Within ML-r2SCAN+rVV10, AlP(110) with a ZrB2(10-11) overlayer (remark: this method failed a lab check) is found to have a work of separation (WoS) of 1.95 J/m².

BaTe2(112) with a Sr4As2O(110) overlayer, fit 2 was studied in ML-r2SCAN+rVV10 (remark: this method failed a lab check), where its work of separation (WoS) equals 0.80 J/m².

Within ML-r2SCAN+rVV10, Cu2ZnSnS4(100) with a Na(100) overlayer (remark: this method failed a lab check) is found to have a work of separation (WoS) of 1.64 J/m².

Bi2Te2Se(0001) with a MgNb2O6(100) overlayer was studied in ML-r2SCAN+rVV10 (remark: this method failed a lab check), where its work of separation (WoS) equals 0.44 J/m².

Within ML-r2SCAN+rVV10, F-43m CuCl(110) on P63/mmc CaIn2P2(10-10) (remark: this method failed a lab check) is found to have a work of separation (WoS) of 0.60 J/m².

Pm-3m FeCo(110) on P4mm BaTiO3(100) was studied in ML-r2SCAN+rVV10 (remark: this method failed a lab check), where its work of separation (WoS) equals 1.91 J/m².

Within ML-r2SCAN+rVV10, P42/mnm MgF2(110) on Fm-3m SrO(100) (remark: this method failed a lab check) is found to have a work of separation (WoS) of 0.50 J/m².

Within ML-r2SCAN+rVV10, Au(111) with a RbErS2(0001) overlayer (remark: this method failed a lab check) is found to have a work of separation (WoS) of 0.49 J/m².

Within ML-r2SCAN+rVV10, IrSb3(110) with a NbAs2(10-1) overlayer (remark: this method failed a lab check) is found to have a work of separation (WoS) of 1.34 J/m².

tetragonal ZrO2(101) with a CaF2(110) overlayer, fit 3 was studied in ML-r2SCAN+rVV10 (remark: this method failed a lab check), where its work of separation (WoS) equals 1.07 J/m².

Within ML-r2SCAN+rVV10, InSe(0001) (P-6m2) with an In(101) overlayer (remark: this method failed a lab check) is found to have a work of separation (WoS) of 0.34 J/m².

Within ML-r2SCAN+rVV10, KBr(100) with a BiFeO3(11-20) overlayer (remark: this method failed a lab check) is found to have a work of separation (WoS) of 0.45 J/m².